Machine-learning estimates, not calculations

When the first-neighbour pair formed by the Hf_In substitutional defect and an interstitial Mn atom in bixbyite In2O3 is calculated with ML-estimated HSE06 (remark: shallow levels aren't counted), the E_C − ε(+4/+3) is 1.7 eV.

When As on Si's site next to interstitial C in alpha-quartz SiO2 is calculated with estimated HSE06 (remark: shallow levels aren't counted), the CBM-referenced depth of ε(+2/+1) is 6.82 eV.

When Ag on La's site next to Ca on La's site in rhombohedral perovskite LaAlO3 is calculated with ML-estimated HSE06 (remark: shallow levels aren't counted), the distance of the 0/-1 level below the conduction band is 4.79 eV.

When a complex of the H interstitial and P substituting for Ga at nearest-neighbour separation in β-Ga2O3 is calculated with estimated HSE06 (remark: shallow levels aren't counted), the E_C − ε(+3/+1) is 1.14 eV.

We ran estimated HSE06 on Mn on Al's site next to Zn on Al's site in w-AlN (remark: shallow levels aren't counted) and found that its distance of the 0/-1 level below the conduction band is 3.75 eV.

When O substituting for P and a vacancy on the P sublattice on neighbouring sites in zinc-blende InP [F-43m] is calculated with surrogate HSE06 (remark: shallow levels aren't counted), the ε(+2/0) measured down from the conduction band edge is 0.61 eV.

We ran surrogate HSE06 on a vacancy of Ge next to interstitial N in zinc-blende SiGe [F-43m] (an ordered alloy) (remark: shallow levels aren't counted) and found that its distance of the 0/-1 level below the conduction band is 0.65 eV.

We ran surrogate HSE06 on a single S atom replacing O paired with the Li interstitial at nearest-neighbour distance in rutile SnO2 (remark: shallow levels aren't counted) and found that its +5/+3 thermodynamic level below the CBM is 2.29 eV.

We ran estimated HSE06 on the C-on-O substitution next to S at a site normally held by O in monoclinic ZrO2 [P21/c] (remark: shallow levels aren't counted) and found that its CBM-referenced depth of ε(+2/+1) is 2.32 eV.

When a complex of interstitial H and a single In atom replacing B at nearest-neighbour separation in h-BN [P63/mmc] is calculated with surrogate HSE06 (remark: shallow levels aren't counted), the +1/-1 transition level relative to the CBM (downward) is 2.41 eV.

We ran estimated HSE06 on Cl substituting for Si next to the Be-on-Si substitution in 3C-SiC [F-43m] (remark: shallow levels aren't counted) and found that its 0/-1 thermodynamic level below the CBM is 0.39 eV.

When F occupying one O site in the first coordination shell of Be at an interstitial site in polar orthorhombic HfO2 is calculated with ML-predicted HSE06 (remark: shallow levels aren't counted), the +1/-1 level below the conduction band minimum is 0.94 eV.

When the nearest-neighbour pair of Ca substituting for Si and H at an interstitial site in sinoite (Si2N2O) is calculated with estimated HSE06 (remark: shallow levels aren't counted), the distance of the -1/-3 level below the conduction band is 0.89 eV.

When one Ca atom in place of a host W atom adjacent to interstitial Cu in bulk 2H-WSe2 is calculated with ML-estimated HSE06 (remark: shallow levels aren't counted), the energy of the 0/-1 transition below the conduction band bottom is 1.11 eV.

When a nearest-neighbor pair of an O interstitial and an extra, interstitial C atom in α-Al2O3 is calculated with estimated HSE06 (remark: shallow levels aren't counted), the transition level below conduction band (+4/+2) is 6.54 eV.

We ran ML-HSE06 on a nearest-neighbor pair of an O interstitial and a S atom occupying an O site in crystalline InGaZnO4, with Ga and Zn ordered in rows (remark: shallow levels aren't counted) and found that its energy of the +4/+2 transition below the conduction band bottom is 2.37 eV.

We ran ML-HSE06 on the Te_As-Zr_Al pair in zinc-blende AlAs [F-43m] (remark: shallow levels aren't counted) and found that its ε(+1/0) measured down from the conduction band edge is 0.59 eV.

When one F atom in an interstitial position adjacent to a single Cr interstitial in diamond cubic Si is calculated with estimated HSE06 (remark: shallow levels aren't counted), the +2/0 thermodynamic level below the CBM is 0.9 eV.

When the nearest-neighbour configuration of one P atom in place of a host O atom and substitutional Cd on the Ge site in rutile GeO2 [P42/mnm] is calculated with ML-predicted HSE06 (remark: shallow levels aren't counted), the CBM-referenced depth of ε(+1/-1) is 1.42 eV.